These calculated values have been blurred a little, so none is exact

approximate HSE06 run on ZnTe in F-43m, P on Te's site next to a vacancy of Te (remark: P_Te–v_Te can rearrange into a lower defect; v_Te can rearrange into a lower defect) finished: pairing energy (positive if bound) for (P_Te–V_Te)^{1+} from P_Te^{1-} + V_Te^{2+} = 0.67 eV
approximate HSE06 run on α-quartz SiO2 in P3221, C on Si's site next to P on Si's site finished: pairing energy (positive if bound) for E_F at midgap = 0.16 eV
approximate HSE06 run on 4H-SiC in P63mc, Mg on Si's site finished: charge-state transition level (0/1-) referenced to the VBM = 0.95 eV
approximate HSE06 run on diamond-cubic germanium, Bi–As defect pair (Bi_Ge–As_Ge) finished: charge-state transition level (2+/0) referenced to the VBM = 0.63 eV
approximate HSE06 run on h-boron nitride in No. 194, vacancy–B defect pair (V_N–B_N) finished: pairing energy (positive if bound) for (B_N–V_N)^{1+} from B_N^{0} + V_N^{1+} = 0.86 eV
approximate HSE06 run on monoclinic HfO2 in P21/c, Sr on Hf's site next to interstitial Cu (remark: the host may rearrange around Sr_Hf–Cu_i(-3)) finished: charge-state transition level (1-/3-) referenced to the VBM = 4.93 eV
approximate HSE06 run on HfZrO4 (HZO) in No. 7, Y–F defect pair (Y_Hf–F_O), long-range-ordered alloy finished: pairing energy (positive if bound) for neutral defects = 4.74 eV
approximate HSE06 run on rock-salt magnesia, Sc–Sc defect pair (Sc_Mg–Sc_Mg) finished: pairing energy (positive if bound) for (Sc_Mg–Sc_Mg)^{1+} from Sc_Mg^{0} + Sc_Mg^{1+} = 0.49 eV
approximate r²SCAN run on zinc-blende indium(III) phosphide, vacancy-assisted diffusion of substitutional Ca on In sites, charge state -4 (remark: The guest and the vacancy have formal charges of one sign, so they may repel, and be kept together only by the definition) finished: migration energy (E_m) for three-dimensional transport = 1.85 eV
approximate HSE06 run on cubic yttrium(III) oxide in No. 206, Hf-for-Y substitution finished: charge-state transition level (1+/0) under the CBM = 0.9 eV
approximate HSE06 run on β-gallia in No. 12, Si–C defect pair (Si_Ga–C_O) (remark: C_O–Si_Ga(+5) may not be converged) finished: pairing energy (positive if bound) for E_F at midgap = -0.74 eV
approximate HSE06 run on monoclinic zirconium oxide in No. 14, Si–La defect pair (Si_Zr–La_Zr) finished: pairing energy (positive if bound) for (La_Zr–Si_Zr)^{1-} from La_Zr^{1-} + Si_Zr^{0} = 0.45 eV